NaAc5S8 (space group I-4) by ML-HSE -> estimated band gap 3.2 eV
Pm-3m TiRe(110) on R-3m Sb2Te3(0001) by ML-r²SCAN+rVV10 with HSE06 band edges (remark: this method failed a lab check) -> electron barrier -0.2 eV